Formula, Symmetry, Method, Remark, Result
β-Ga1.5Lu0.5S3/β-Al0.75In0.25GaO3 on β-Al0.25Ga1.75O3(001), -, an ML model of a dielectric-dependent hybrid+SOC, this method failed a lab check, valence band step from β-Al0.75In0.25GaO3 to β-Ga1.5Lu0.5S3 0.1 eV
hexagonal YNiPb, "P6_3mc, #186", ML-r2SCAN meta-GGA, -, compression modulus 84 GPa
Ge (001) with a PtSi overlayer, -, ML-r2SCAN meta-GGA, -, areal energy density of the interface 0.7 J m⁻²
crystalline Ti3Ir/ZrO2 interface, -, ML-r2SCAN meta-GGA, a learned potential made the glass; this method failed a lab check, effective work function 3.7 eV
P-3m1 Mg3Sb2(0001) on Cmce P(010), -, ML-r2SCAN+rVV10 with HSE06 band edges, -, valence band step from P to Mg3Sb2 0.3 eV
triclinic CaY2Si3O10, "P-1, #2", ML-r2SCAN meta-GGA, -, me* 0.5 mₑ
(131) orthorhombic VCaIr4 surface, "Cmmm, #65", ML-r2SCAN meta-GGA, -, work function φ 4.4 eV
Pd-doped Ru at 650 K, -, ML-r2SCAN meta-GGA, -, free energy of solute segregation to grain boundaries -0.4 eV
orthorhombic Li2MgTiO4, "Fmm2, #42", ML-r2SCAN meta-GGA, -, predicted energy gap 3.4 eV
amorphous Si52Y38Ti10 oxide, -, ML-r2SCAN meta-GGA, a learned potential made the glass, energy of formation (E_form) -3.3 eV/atom
triclinic Al2GeSiTe6, "P-1, #2", ML-r2SCAN+rVV10, -, ΔHf -0.3 eV/atom
hexagonal NdHS, "P6_3/mmc, #194", ML-r2SCAN meta-GGA, -, ΔHf -1.8 eV/atom